Approximate values: calculated results with some random noise added.

Property: 3D migration energy barrier E$_m$; system: $\mathrm{v_{Cd}}$-mediated $\mathrm{Ca_{Cd}}$ diffusion in CdTe (F$\bar{4}$3m, zinc-blende, 2- charge state); approximate r²SCAN value: 0.92 eV.
Turning to interstitial Au diffusion in ZrO$_2$ (P2$_1$/c, monoclinic, 3+ charge state), the approximate HSE06 barrier to migration along the (1 0 0) plane amounts to about 3.47 eV.
Our approximate r²SCAN estimate of the migration barrier along [1 0 0] for interstitial Li diffusion in ordered Hf$_{0.5}$Zr$_{0.5}$O$_2$ (Pc, ordered ferroelectric, 1+ charge state) is about 1.0 eV.
With the approximate HSE06 functional, the 3D migration energy barrier E$_m$ for Ga migration by the interstitial mechanism in CaF2 (Fm-3m, fluorite-type, charge +3) (remark: r2SCAN's barrier changed by -0.60 eV from the smaller supercell to the larger, so it may not be converged in the cell's size) works out to 1.56 eV.
This section concerns $\mathrm{v_{Zn}}$-mediated $\mathrm{In_{Zn}}$ diffusion in ZnTe (F$\bar{4}$3m, zinc-blende, 1- charge state), whose 3D migration energy barrier E$_m$ in approximate r²SCAN is 1.60 eV.
Modelling interstitial Ni diffusion in HfO$_2$ (P2$_1$/c, monoclinic, neutral charge state) with approximate HSE06, one finds that the barrier to migration along the (1 0 0) plane is 1.39 eV.
Approximate r²SCAN puts the 3D migration energy barrier E$_m$ for In migration by the interstitial mechanism in BN (F-43m, zinc-blende, charge +1) at 6.6 eV.
For $\mathrm{v_{Si}}$-mediated $\mathrm{Ge_{Si}}$ diffusion in Si (Fd$\bar{3}$m, diamond-cubic, neutral charge state), the 3D migration energy barrier E$_m$ expected from approximate HSE06 is about 0.3 eV.
Using approximate r²SCAN, we find that the 3D migration energy barrier E$_m$ for Ga migration by the vacancy mechanism in Au (Fm-3m, fcc, on Au's site, paired with a vacancy of Au) is 0.32 eV.
The approximate r²SCAN functional places the 3D migration energy barrier E$_m$ for interstitial Be diffusion in ZnTe (F$\bar{4}$3m, zinc-blende, 2+ charge state) at about 0.51 eV.
Within the approximate HSE06 approximation, the 3D migration energy barrier E$_m$ for O migration by the interstitial mechanism in GaAs (F-43m, zinc-blende, charge 0) takes the value about 1.6 eV.
If you need the migration barrier along [0 0 1] for Si migration by the interstitial mechanism in Ga2O3 (C2/m, β-phase, charge +4) (remark: In r2SCAN a form with the displaced host atom further from the guest, or the host further rearranged, lies up to 0.2 eV below the lowest compact form), approximate r²SCAN gives about 0.7 eV.
We report the approximate HSE06 migration barrier along [0 0 1] for interstitial P diffusion in ordered Hf$_{0.5}$Zr$_{0.5}$O$_2$ (Pc, ordered ferroelectric, 1- charge state) as about 0.81 eV.
For interstitial H diffusion in BAs (F$\bar{4}$3m, zinc-blende, 1+ charge state), we find the approximate HSE06 3D migration energy barrier E$_m$ to be 0.8 eV.
Approximate HSE06 puts the barrier to migration along the (0 0 1) plane for interstitial Be diffusion in La$_2$O$_3$ (P$\bar{3}$m1, hexagonal, 2+ charge state) (remark: The lowest form's or the saddle's largest moves, in the smaller cell and then in HSE06, add up to over 0.8 Å, so HSE06's value is less sure) at 1.06 eV.
